Machine-learning estimates, not calculations

| Compound | Functional | Remark | Ideal work of separation [J/m^2] |
|---|---|---|---|
| CdS(10-10) [P63mc] covered by HfTe2(0001) [P-3m1] | ML-estimated r²SCAN+rVV10 | this method failed a lab check: work of separation | 0.33 |
| Ta6S(001) [C2/c] covered by Pd2Si(11-21) [P-62m] | ML-estimated r²SCAN+rVV10 | - | 4.26 |
| SrMg2As2(0001) [P-3m1] covered by ErMg(111) [Pm-3m] | ML-estimated r²SCAN+rVV10 | this method failed a lab check: work of separation | 1.52 |
| P4/nmm TaMoN(001) on I4/m Hf5Te4(110) | ML-estimated r²SCAN+rVV10 | - | 1.18 |